A fitted model's guesses for possibly hypothetical materials (not calculations).

According to ML-r²SCAN+rVV10 on a learned potential's paths, Ag migration by the interstitial mechanism in Ag2MgSiS4 (space group I-42m) (charge: 1, path: the easiest) has a migration energy ΔE_m of 0.10 eV.

According to ML-r²SCAN+rVV10, a dilute Fe solute in Bi (space group R-3m) has a solution energy referenced to the solute's elemental chemical potential of 2.13 eV.